Approximate values: calculated results with some random noise added.

Approximate r²SCAN (VASP, relaxed, spin orbit: False) electron barrier height shift for an amorphous Ti0.50Si0.50 contact on Si (sample 16) with In in place of the Si atom at site 1 in the film (adjacent to 4 Ti and 2 Si): about 0.1 eV.
Question: For an amorphous Ti0.50(Si,Ge)0.50 contact to Si0.5Ge0.5 with Ge replaced by S in the film (site 8 of wide sample 3, neighbors: 4 Ti, 2 Ge), what is the electron barrier height shift in approximate r²SCAN (VASP, relaxed, force limit: 0.01)? Answer: 0.04 eV.
As for P for Si in plane 2 (site 2, with 1 Ti and 4 Si as neighbours) at a contact of amorphous Ti0.50Si0.50 on Si, sample 7, the electron barrier height shift with approximate r²SCAN (VASP, relaxed) comes out at about 0.0 eV.
Using approximate r²SCAN (VASP, relaxed), we find that the electron barrier height shift for an amorphous Ti0.50Si0.50 contact on Si (sample 6) with Se in place of the Si atom at site 4 in the film (adjacent to 6 Ti and 1 Si) is -0.1 eV.
The electron barrier height shift obtained with approximate HSE06 with spin–orbit coupling for the in-film Se-on-Si substitution with 4 Ti and 2 Si neighbours at the a-Ti0.50Si0.50-on-Si contact (site 2, wide sample 3) is about 0.01 eV.
What does approximate r²SCAN (VASP, relaxed, k points: 4, spin orbit: False) give for the electron barrier height shift of an amorphous Ti0.50Si0.50 contact on Si (sample 23) with Sn in place of the Si atom at site 3 in the film (adjacent to 5 Ti and 2 Si)? -0.01 eV.
In the approximate HSE06 with spin–orbit coupling description of Sn substituting for Si in plane 3 (site 3, 4 Si neighbors) at the a-Ni0.50Si0.50/Si interface, sample 2, the electron barrier height shift is about -0.12 eV.
Q: What is the approximate HSE06 with spin–orbit coupling electron barrier height shift for substitutional P on Si site 1 (4 Si neighbors) in layer 2 of the a-Ti0.50(Si,Ge)0.50/Si0.5Ge0.5 contact (sample 3)? A: -0.16 eV.
Turning to Sb substituting for Si in plane 3 (site 1, 4 Si neighbors) at the a-Mo0.33Si0.67/Si interface, sample 4, the approximate HSE06 with spin–orbit coupling electron barrier height shift amounts to about -0.8 eV.
For Si0.5Ge0.5 contacted by amorphous Ti0.50(Si,Ge)0.50 (sample 9) with Al in place of Ge at site 3 of plane 5 (neighboring atoms: 3 Ge, 1 Si), the electron barrier height shift at the approximate HSE06 with spin–orbit coupling level of theory is about 1.14 eV.
We consider sulfur replacing silicon at site 2 (surrounded by 2 Ti and 3 Si) in atomic plane 1 of sample 13 of an amorphous Ti0.50Si0.50 contact on silicon, for which the approximate HSE06 with spin–orbit coupling electron barrier height shift is about -0.3 eV.
The approximate r²SCAN (VASP, relaxed, spin orbit: False) value of the electron barrier height shift for In for Si in plane 2 (site 4, with 1 Ti and 4 Si as neighbours) at a contact of amorphous Ti0.50Si0.50 on Si, sample 7 is about 0.18 eV.
What does approximate HSE06 with spin–orbit coupling give for the electron barrier height shift of the As dopant occupying Si site 2 in layer 2 of an amorphous Ti0.50(Si,Ge)0.50 contact to Si0.5Ge0.5 (2 Ge and 2 Si nearest neighbors, sample 12)? about -0.68 eV.
For selenium replacing silicon at site 1 (surrounded by 2 Ti and 3 Si) in atomic plane 1 of sample 1 of an amorphous Ti0.33Si0.67 contact on silicon, the electron barrier height shift expected from approximate r²SCAN (VASP, relaxed) is -0.21 eV.
Applied to As for Si in the film (site 13, with 6 Ti and 2 Si as neighbours) at a contact of amorphous Ti0.50Si0.50 on Si, sample 6, approximate r²SCAN (VASP, unrelaxed, k points: 2) gives the electron barrier height shift as about 0.1 eV.
The table lists the approximate HSE06 with spin–orbit coupling electron barrier height shift for Se for Si in plane 3 (site 1, with 4 Si as neighbours) at a contact of amorphous Ti0.50Si0.50 on Si, wide sample 7 (remark: the film changed) as -0.20 eV.
Density functional theory with approximate HSE06 with spin–orbit coupling puts the electron barrier height shift for Al for Si in plane 3 (site 1, with 4 Si as neighbours) at a contact of amorphous Ti0.50Si0.50 on Si, sample 14 (remark: the film changed) at 0.5 eV.
